Machine-learning estimates, not calculations

Crystal, Functional, Remark, Ideal work of separation (W_sep) [J/m²]
monoclinic HfZrO₄(001) [ferroelectric hafnia (100)] with an orthorhombic LiB₃O₅(100) overlayer, ML-r2SCAN+rVV10, -, 1.1
I4/mcm Ni2B(110) on I4/mmm Li2CN2(100), ML-r2SCAN+rVV10, this method failed a lab check: work of separation, 1.14